Machine-learning estimates, not calculations

According to surrogate r2SCAN+rVV10, P63mc CdS(0001)A on R-3c Cr2O3(0001) has a work of separation W_sep of 0.82 J/m2.
According to surrogate r2SCAN+rVV10, NiSi(011) with a Ni2B(101) overlayer has a work of separation W_sep of 4.33 J/m2.